GdBa2SbO6 (No. 14) was studied in ML-r2SCAN shifted to the HSE06 gap, where its birefringence at a wavelength of 589 nm equals 0.0067.